GeRh in P4/mmm, (212) surface plane by ML-r²SCAN+rVV10 → work function 4.70 eV